These calculated values have been blurred a little, so none is exact

Crystal & System & Functional & Association energy (EF = Ev + Eg/2, positive = bound) [eV] \\
\hline
wurtzite GaN & lithium-aluminum pair (Liᵢ–Al_Ga) & approximate HSE & 0.24 \\